Surrogate-model predictions

1. Fm-3m Au(100) on I4/m XeIF7(001): ML-predicted r2SCAN+rVV10 (remark: this method failed a lab check: work of separation) work of separation 0.2 J/m²
2. PtSn2 (110) on V3Ge (100): ML-predicted r2SCAN+rVV10 work of separation 2.5 J/m²
3. Fd-3m LuRh2(110) on P-3m1 Cs2PtC2(10-10): ML-predicted r2SCAN+rVV10 (remark: this method failed a lab check: work of separation) work of separation 0.8 J/m²
4. Imm2 Cu2SnTe3(101) on Fm-3m Ir(111): ML-predicted r2SCAN+rVV10 work of separation 2.3 J/m²